Surrogate-model predictions

Crystal	System	Theory	Remark	Location of ε(0/-2) above the valence band edge [eV]
monoclinic HfO2	boron on the hafnium site next to scandium substituting for hafnium	estimated HSE06	shallow levels aren't counted	1.33